Values estimated by a neural network (not calculations)

According to ML-r2SCAN+rVV10 and r2SCAN, strontium magnesium telluride (SrMgTe2) [R-3m, No. 166] has a hole polaron binding energy of 39 meV.
At the ML-DFT-r2SCAN level, calcium aluminum oxide (CaAl2O4) [Cmcm, No. 63] shows a hole polaron binding energy of 390 meV.
At the ML-DFT-r2SCAN level, scandium telluride (Sc2Te3) [Fddd, No. 70] shows a hole polaron binding energy of 13 meV.
At the ML-DFT-r2SCAN level, zinc indium oxide (ZnIn2O4) [Fd-3m, No. 227] shows a hole polaron binding energy of 256 meV.
At the ML-DFT-r2SCAN level, Ga2S3 [I41/amd] shows a hole polaron binding energy of 74 meV.
According to ML-DFT-r2SCAN, magnesium zinc sulfide (MgZn3S4) [P212121, No. 19] has a hole polaron binding energy of 65 meV.
According to ML-r2SCAN+rVV10 and r2SCAN, Cd3Te2S [Cc, No. 9] has a hole polaron binding energy of 19 meV.
According to ML-DFT-r2SCAN, Y6H4C10S17 [P-42m, No. 111] has a hole polaron binding energy of 89 meV.
At the ML-DFT-r2SCAN level, AlGd(AsO4)2 [I-4m2, No. 119] shows a hole polaron binding energy of 342 meV.
At the ML-DFT-r2SCAN level, Ba3La11Sb15As6O42 [P21/c] shows a hole polaron binding energy of 151 meV.
At the ML-r2SCAN+rVV10 and r2SCAN level, dysprosium cobalt gallium sulfide (Dy3CoGaS7) [P63, No. 173] shows a hole polaron binding energy of 61 meV.
According to ML-DFT-r2SCAN, TeO3 [Cmcm, No. 63] has a hole polaron binding energy of 288 meV.